Estimated by a model fitted to DFT

At the ML-r²SCAN+rVV10 level, lead selenide (110) (Fm-3m) with a potassium fluoride (100) (Fm-3m) overlayer shows a work of separation of 0.3 J m-2.

At the ML-r²SCAN+rVV10 level, VRh$_{3}$ (100) (Pm-3m) with a manganese arsenide (10-10) (P6$_{3}$/mmc) overlayer shows a work of separation of 3.3 J m-2.

At the ML-r²SCAN+rVV10 level, tantalum hemicarbide (10-10) (P-3m1) with a PdHg (101) (P4/mmm) overlayer shows a work of separation of 3.9 J m-2.

According to ML-r²SCAN+rVV10, Ir(111) on NaTaO3(001) (orthorhombic perovskite structure) (remark: this method failed a lab check: a work of adhesion's change between two substrates) has a work of separation of 1 J m-2.

At the ML-r²SCAN+rVV10 level, beryllium (0001) (P6$_{3}$/mmc) with an yttrium antimonide (100) (Fm-3m) overlayer shows a work of separation of 1.4 J m-2.

At the ML-r²SCAN+rVV10 level, chrome carbide (001) (Pnma) with a SrNbO$_{3}$ (010) (Pnma) overlayer shows a work of separation of 3.6 J m-2.

According to ML-r²SCAN+rVV10, LaCuO$_{2}$ (01-12) (R-3m) with an aluminum diboride (10-12) (P6/mmm) overlayer (remark: this method failed a lab check: work of separation) has a work of separation of 1.7 J m-2.

According to ML-r²SCAN+rVV10, RbLuSe$_{2}$ (0001) (R-3m) with an yttrium fluorosulfide (0001) (P6$_{3}$/mmc) overlayer has a work of separation of 1 J m-2.

At the ML-r²SCAN+rVV10 level, nickel diantimonide (010) (Pnnm) with a zirconium dodecaboride (110) (Fm-3m) overlayer shows a work of separation of 2.1 J m-2.

According to ML-r²SCAN+rVV10, mercury polonide (110) (Fm-3m) with a CoPt (101) (P4/mmm) overlayer has a work of separation of 2.1 J m-2.

At the ML-r²SCAN+rVV10 level, dysprosium dihydride (110) (Fm-3m) with a calcium (111) (Fm-3m) overlayer shows a work of separation of 1 J m-2.

At the ML-r²SCAN+rVV10 level, pentavanadium trisilicide (100) (I4/mcm) with a TiAlN$_{2}$ (001) (P4/mmm) [rock salt (100)] overlayer shows a work of separation of 3.4 J m-2.

At the ML-r²SCAN+rVV10 level, Im-3m Na(110) on I4/mmm Bi2O2Te(103) (remark: this method failed a lab check: work of separation) shows a work of separation of 0.9 J m-2.

At the ML-r²SCAN+rVV10 level, molybdenum digermanide (101) (Pnma) with a ZrW$_{2}$ (100) (Fd-3m) overlayer shows a work of separation of 4.6 J m-2.

According to ML-r²SCAN+rVV10, cadmium selenide (100) (F-43m) with a titanium aluminide (110) (P4/mmm) overlayer (remark: this method failed a lab check: work of separation) has a work of separation of 1.7 J m-2.

According to ML-r²SCAN+rVV10, Cmcm Pd3S(110) on Cmcm HfGe2(010) has a work of separation of 3.3 J m-2.